Learned estimates of DFT results for possibly hypothetical materials:

Task: estimate the ML model of the study of a defect (r²SCAN+rVV10, against HSE06's band edges, with one trapped carrier's self-interaction removed) result for a fluorine-for-oxygen substitution (F(O)) in Li3 Nd1 O1 Se1 Te1 (No. 129) (remark: further charges may be stable).
Answer: energy of formation of the defect with the Fermi energy at the gap centre, in the growth limit that favours it -0.54 eV

Q: What does ML-r2SCAN give for C5H3NI2 (Fmm2)?
A: The static relative permittivity is 4.97.

Task: estimate the ML-r²SCAN+U result for Mn2 O8 Pa1 Tb1 (No. 194) (remark: 4f levels left out).
Answer: estimated E_g 2.16 eV

Task: estimate the ML-r²SCAN with HSE06's shift result for a-La0.77Ti0.23O1.615 (remark: a learned potential made the glass; this method failed a lab check).
Answer: estimated E_g (Tauc) 4.69 eV

Q: What does ML-r2SCAN give for Ca8 Li2 O9 (No. 166)?
A: The ε_inf is 3.40.

Task: estimate the ML-r2SCAN result for Ag2 Cl6 Na1 Np1 (No. 146).
Answer: estimated E_g 1.66 eV

Q: What does ML-r2SCAN give for the Hf3Pt/a-ZrO2 interface (remark: a learned potential made the glass)?
A: The work of separation W_sep without relaxation is 4.26 J/m^2.

Task: estimate the ML-DD-RSH-CAM result for Al on C's site in Y4C7 (P21/c) (remark: further charges may be stable).
Answer: (0/−) charge transition level above the VBM 0.21 eV

Q: What does ML-r2SCAN give for the Al3 Bi1 Mg2 Na1 O3 (0001) surface (No. 160)?
A: The surface energy σ is 0.49 J/m^2.

Q: What does ML-r²SCAN+rVV10 give for amorphous Si70Ta30 oxide (remark: a learned potential made the glass)?
A: The mass density is 3.85 g/cm3.

Task: estimate the ML-r²SCAN+rVV10 with HSE06 band edges result for orthorhombic perovskite-structured NaTaO3(010) with a Bi(0001) overlayer.
Answer: barrier height Φ_Bn 1.12 eV

Task: estimate the ML-r2SCAN result for the crystalline Ti3Cd/a-ZrO2 interface, interfacial oxygen 7 nm⁻² (remark: a learned potential made the glass).
Answer: work of separation W_sep without relaxation 3.63 J/m^2

Q: What does ML-r²SCAN+rVV10 with HSE06 band edges give for a selenium antisite on the osmium site (Se(Os)) in Os1 Se2 (No. 194) (in the growth regime where the defect forms most readily) (remark: further charges may be stable)?
A: The ΔH_f (E_F = E_VBM + E_g/2) is 2.16 eV.

Task: estimate the ML-r2SCAN result for the (01-12) surface of Y2ScNb6Te9 (R-3).
Answer: surface energy σ 0.68 J/m^2

Task: estimate the ML model of a dielectric-dependent hybrid with spin–orbit coupling result for β-Al0.5In0.25Ga1.25O3/β-Al1.5Ga0.5O3 on β-Ga2O3(010) (remark: this method failed a lab check).
Answer: barrier height for electrons going from β-Al0.5In0.25Ga1.25O3 to β-Al1.5Ga0.5O3 1.24 eV

Q: What does ML-r2SCAN give for the Na1 O4 Sc1 Sn1 (1 0 0) surface (No. 14) (from the bulk band edges)?
A: The ionization potential is 5.32 eV.